Estimates only: a machine-learned model predicted what each named method would give, and no value below is a calculation or measurement. Some random noise has been added.

The ML-estimated r2SCAN value of the solute segregation energy (energy with the dopant at its preferred interface site less that with it in the semiconductor) for a substitutional C atom where Nb4N5 meets Si(001) (remark: an idealized interface) is about -0.3 eV.
In the case of a cluster of two Sb and one S substituted next to a vacancy in germanium, the total binding energy (energy released on assembling the neutral cluster from isolated neutral defects) from ML-estimated HSE06 is 5.51 eV.
The relaxed interfacial work of separation for the NiAl(110)/Mn5Si3-type Ti5Si3(10-10) interface with 13.2 atoms of S per square nanometre (remark: this method has passed no lab check, and failed one on pairs that react), according to ML-estimated r2SCAN+rVV10, is 2.3 J/m².
Entry for rutile GeO2 with Sc occupying one Ge site sitting right next to the Li_i defect: ML-estimated HSE06 complex binding energy (sum of the two neutral formation energies minus that of the neutral pair) = 3.6 eV.
The segregation energy (dopant energy at the best interface site minus that inside the semiconductor) obtained with ML-estimated r2SCAN for an interface between TiAl2 and Si(110) containing the W_i defect (remark: an idealized interface) is -2.17 eV.
Within ML-estimated r2SCAN, the relaxed film-substrate work of separation for an overlayer of TiN(001) on MgTiO3(10-14) (ilmenite structure) with H at 5.3 atoms per nm² at the buried interface (remark: not checked against measurements) comes to 0.4 J/m2.
Using ML-estimated HSE06, we find that the pair binding energy (energy of the isolated neutral defects minus that of the neutral pair) for a single Sb atom replacing O paired with the Zr_Al substitutional defect at nearest-neighbour distance in Al2O3 (C2/m) is about 3.0 eV.
Question: For the W interstitial bound to a single Bi2V defect in germanium (remark: all defects neutral), what is the binding energy of the added interstitial in ML-estimated HSE06? Answer: 2.19 eV.
ML-estimated HSE06 puts the binding energy (cost of moving the two defects far apart, all species neutral) for interstitial Mo with the W_i defect as its nearest neighbour in AlAs at 0.9 eV.
Entry for tetragonal SrTiO3 containing an interstitial Co atom and substitutional N on the O site as nearest neighbours: ML-estimated HSE06 pair binding energy (energy of the isolated neutral defects minus that of the neutral pair) = 3.0 eV.
Next is the CuPd(110)/PdCoO2(01-12) (delafossite structure) stack with C impurities at 9.7e14 cm⁻² between the layers (remark: this method has passed no lab check, and failed one on pairs that react), where ML-estimated r2SCAN+rVV10 puts the interfacial work of separation at 1.4 J/m².
With exchange and correlation described by ML-estimated r2SCAN+rVV10, the impurity-modified work of separation for the Sc(0001)/MgAl2O4(001) (spinel structure) boundary decorated with Mg at 10.7 atoms per nm² (remark: this method failed a lab check: a work of adhesion's change between two substrates) is 0.6 J/m².
The short answer is that the ML-estimated HSE06 pair binding energy (energy of the isolated neutral defects minus that of the neutral pair) for the Re_Al substitutional defect next to a single Sb atom replacing O in Al2O3 (R-3c) is 1.50 eV.
Going by ML-estimated r2SCAN, the dopant segregation energy (best interface site relative to the semiconductor interior, negative if the interface is preferred) for one Nb atom in an interstitial position at the interface that SiGe(001) forms with Pd2Ge (remark: an idealized interface) should be about -1.53 eV.
Question: For a substitutional In atom at the interface of IrSn on Ge(001) (remark: an idealized interface), what is the interface segregation energy (referenced to the dopant inside the semiconductor, negative if the best interface site attracts it) in ML-estimated r2SCAN? Answer: -0.95 eV.
Checked the ML-estimated r2SCAN+rVV10 relaxed adhesion energy (work per area to split the interface, minimized over which surface keeps the impurity) for the interface between Ce(111) and rock salt-type ZrC(001) containing B at an areal density of 2.7 nm^-2 (remark: this method has passed no lab check, and failed one on pairs that react) and got 2.5 J/m2.
Property: pair binding energy; system: Cu2O (Pn-3m) with a single Cl atom replacing O sitting right next to one Zn atom in an interstitial position (remark: all defects neutral); ML-estimated HSE06 value: about 1.2 eV.
In the case of a layer of W(110) on a substrate of TaN(110) (rock salt structure) with 3.7 S atoms per square nanometre sandwiched between them (remark: this method has passed no lab check, and failed one on pairs that react), the work of separation (relaxed, with the impurity staying on whichever surface gives the lower energy) from ML-estimated r2SCAN+rVV10 is about 2.3 J/m2.
